Surrogate-model predictions

With ML-predicted hybrid DFT (HSE06), we obtain for the F_O–Mo_Hf complex in HfO2 [#29] a complex binding energy (F_O^{•} + Mo_Hf′′′′ ⇌ (F_O-Mo_Hf)′′′, positive means attraction) of 1.15 eV.
Calculations on the Ge_Zr–P_O complex in HfZrO4 [#7] (an ordered alloy) with ML-hybrid DFT (HSE06) (remark: shallow levels aren't counted) yield a (5+/7+) level relative to the valence band maximum of 1.14 eV.
With ML-estimated hybrid DFT (HSE06), we obtain for the Au_Si–Zn_Si complex in diamond cubic Si [#227] a complex binding energy (Au_Si^{•} + Zn_Si^{×} ⇌ (Au_Si-Zn_Si)^{•}, positive means attraction) of 1.63 eV.
Calculations on the Al_Si–O_i complex in quartz (SiO2) [#154] with ML-predicted hybrid DFT (HSE06) (remark: shallow levels aren't counted) yield a (3-/-) level relative to the valence band maximum of 5.19 eV.
With surrogate hybrid DFT (HSE06), we obtain for Mn on B's site next to interstitial F in cubic BAs [F-43m] (remark: shallow levels aren't counted) a (-/+) level relative to the valence band maximum of 0.46 eV.
Calculations on a complex of silicon-site vanadium and nickel at an interstitial site in 4H-SiC [#186] with ML-predicted hybrid DFT (HSE06) yield a complex binding energy (Fermi energy at mid-gap, positive means attraction) of 0.79 eV.
Calculations on the Lu_B–Si_N complex in hexagonal BN with surrogate hybrid DFT (HSE06) yield a complex binding energy (Fermi energy at mid-gap, positive means attraction) of 1.3 eV.
With ML-estimated hybrid DFT (HSE06), we obtain for the W_Al–Li_i complex in theta-Al2O3 a complex binding energy (W_Al^{•••} + Li_i^{•} ⇌ (W_Al-Li_i)^{••••}, positive means attraction) of -1.27 eV.
Calculations on vacancy-mediated bromine diffusion on the tungsten sublattice in bcc W [#229] with ML-DFT (r2SCAN) yield a migration barrier of 1.96 eV.
With ML-predicted DFT (r2SCAN), we obtain for migration of the vanadium interstitial in bulk 2H-MoS2 [#194] (q=+1) a migration barrier of 1.21 eV.
With estimated hybrid DFT (HSE06), we obtain for the W_Ge–V_Ge complex in zinc-blende SiGe (an ordered alloy) a complex binding energy (W_Ge^{×} + V_Ge′ ⇌ (W_Ge-V_Ge)′, positive means attraction) of 1.52 eV.
Calculations on the Li_Ga–C_i complex in wurtzite GaN [#186] with estimated hybrid DFT (HSE06) yield a complex binding energy (Fermi energy at the conduction band edge, positive means attraction) of 0.89 eV.
Calculations on the Ta_In–Zn_In complex in zinc-blende InP [#216] with ML-hybrid DFT (HSE06) yield a complex binding energy (Fermi energy at the valence band edge, positive means attraction) of 0.59 eV.
With surrogate hybrid DFT (HSE06), we obtain for a complex of tungsten-site niobium and vanadium at an interstitial site in 2H-WSe2 a complex binding energy (Nb_W′ + vanadium_i^{•} ⇌ (Nb_W-vanadium_i)^{×}, positive means attraction) of 0.56 eV.
With estimated hybrid DFT (HSE06), we obtain for the V_F–C_i complex in CaF2 [#225] a complex binding energy (V_F^{•} + C_i′ ⇌ (V_F-C_i)^{×}, positive means attraction) of 1.84 eV.
With ML-predicted hybrid DFT (HSE06), we obtain for the P_Ga–V_In complex in InGaZnO4 [#10] (an ordered alloy) a complex binding energy (P_Ga^{••} + V_In^{×} ⇌ (P_Ga-V_In)^{••}, positive means attraction) of 0.34 eV.